Machine-learning estimates, not calculations

With ML-predicted HSE06, we obtain for substitutional Mn on the Hf site and Nb at a site normally held by Hf on neighbouring sites in monoclinic HfO2 a binding energy (positive if they attract) (Mn_Hf(-2) + Nb_Hf(+1) → Mn_Hf–Nb_Hf(-1)) of 0.71 eV.
With ML-HSE06, we obtain for a nearest-neighbor pair of a H_i interstitial and substitutional iodine on the nitrogen sublattice in wurtzite AlN a binding energy (positive if they attract) (Fermi level at mid-gap) of 0.9 eV.